# Predictions of a model fitted to DFT

Crystal, Method, Remark, Electron barrier [eV]
YSb/β-Ga2O3 (010) Schottky junction, ML-r²SCAN with HSE06 band edges, this method failed a lab check, 0.20
Hf2Ga/BAs (110) Schottky junction, ML-r²SCAN with HSE06 band edges, this method failed a lab check, 1.31
Zr2Si/AlGaN2 (000-1) Schottky junction, ML-r²SCAN with HSE06 band edges, this method failed a lab check, 1.62
BaSi on O-terminated diamond(110), ML-r²SCAN with HSE06 band edges, this method failed a lab check, 2.38
LaPt2 on α-Ga2O3(0001), ML-r²SCAN with HSE06 band edges, this method failed a lab check, 0.49
Er5Ga3/c-BN (001) Schottky junction, ML-r²SCAN with HSE06 band edges, this method failed a lab check; 4f levels left out, 3.24
ScGe on Ge(001), ML-r²SCAN with HSE06 band edges, this method failed a lab check, 0.43
PdTe2/4H-SiC (000-1) Schottky junction, ML-r²SCAN with HSE06 band edges, this method failed a lab check, 1.53
La3Sn7 on AlGaN2(0001), ML-r²SCAN with HSE06 band edges, this method failed a lab check, 1.52
NbCrN/6H-SiC (0001) Schottky junction, ML-r²SCAN with HSE06 band edges, this method failed a lab check, 1.04
TiCu/diamond (110) Schottky junction, ML-r²SCAN with HSE06 band edges, this method failed a lab check, 4.34
CrCo2Ga/3C-SiC (100) Schottky junction, ML-r²SCAN with HSE06 band edges, this method failed a lab check, 0.45